In place of calculations or measurements, all entries below give a machine-learned model's estimate of what the named method would yield. Some random noise has been added.

Q: What is the ML-DFT-HSE06 binding energy (positive if they attract) (between neutral defects) for the complex formed by a Co-for-N substitution and a F-for-O substitution (Co<sub>N</sub>–F<sub>O</sub>) in sinoite (Si<sub>2</sub>N<sub>2</sub>O)? A: about 3.94 eV.
The binding energy (positive if they attract) (between neutral defects) obtained with ML-DFT-HSE06 for a pair made of an yttrium-on-molybdenum substitution and an antimony-on-sulfur substitution in 2H-molybdenum disulphide is about -0.1 eV.
Estimated interfacial dopant segregation energy for an interstitial hafnium atom at the Er₃Si₅/Ge(100) interface (remark: an idealized interface) (ML-DFT-r2SCAN): -2.28 eV.
The ML-DFT-HSE06 prediction for the pairing energy for neutral pair from neutral constituents (> 0 is attractive) of a Hf–S defect pair (Hf_i–S_N) in h-BN is 1.2 eV.
System: Zr_Al–Scᵢ in wurtzite AlN (P6₃mc, no. 186); functional: ML-DFT-HSE06; binding energy (positive if they attract) (between neutral defects): about -0.09 eV.
The ML-DFT-HSE06 prediction for the pairing energy (energy released on pairing) for neutral pair from neutral constituents of a defect pair of a N interstitial and Y substituting for Si in zincblende Si₀.₅Ge₀.₅ (an ordered alloy) is 2.05 eV.
Estimated work of separation (relaxed, with the impurity staying on whichever surface gives the lower energy) for the Au(111)/YVO₄(100) stack with a sheet density of 2.2e14 chromium atoms per cm² between the layers (remark: this method failed a lab check: a work of adhesion's change between two substrates) (ML-r2SCAN+rVV10): 0.89 J/m².
The binding energy Eb (neutral defects, energy cost of separating the pair) obtained with ML-DFT-HSE06 for the manganese-platinum pair (Mn(B)–Pt(i)) in c-boron nitride is 2.9 eV.
The predicted interface segregation energy (lowest-energy interface site minus semiconductor bulk site) for an interstitial aluminum atom at the Cu/Si(110) interface (remark: an idealized interface), using ML-DFT-r2SCAN, is about -2.1 eV.
Modelling beryllium substituting for Ge located at the Ge(100)/C₄₉-TiSi₂ boundary (remark: an idealized interface) with ML-DFT-r2SCAN, one finds that the segregation energy (final minus initial energy as the dopant leaves the semiconductor interior for the best interface site) is -0.99 eV.
We consider an interface between Tl and Ge(110) containing a single aluminum atom replacing Ge (remark: an idealized interface), for which the ML-DFT-r2SCAN interfacial segregation energy (energy at the preferred interface site, taking the semiconductor interior as zero) is about -0.4 eV.
Evaluating the impurity-modified work of separation for the Ag(111)-on-TiN(110) interface carrying carbon at 7.9 atoms per nm² (remark: this method has passed no lab check, and failed one on pairs that react) with ML-r2SCAN+rVV10 gives 1.84 J/m².
The ML-r2SCAN+rVV10 prediction for the relaxed work of separation (cost per unit area of detaching the film, with the impurity on the more favourable face) of the Cr(110)/LiTaO₃(10-10) interface with zirconium at a coverage of 0.17 ML (remark: this method failed a lab check: a work of adhesion's change between two substrates) is 1.69 J/m².
Estimated E_bind (isolated defects minus complex) for neutral defects for the Si(P)–Te(P) pair in zinc-blende GaP (ML-DFT-HSE06): 1.66 eV.
System: the Ru–S complex (Ru_Ge–Sᵢ) in zinc-blende SiGe (F-43m, an ordered alloy); functional: ML-DFT-HSE06; binding energy (positive if they attract) (between neutral defects): about 1.50 eV.
Checked the ML-r2SCAN+rVV10 impurity-modified work of separation for Sn(100) on NbO(110) with 12.0 chlorine atoms per square nanometre between them (remark: this method has passed no lab check, and failed one on pairs that react) and got 0.6 J/m².
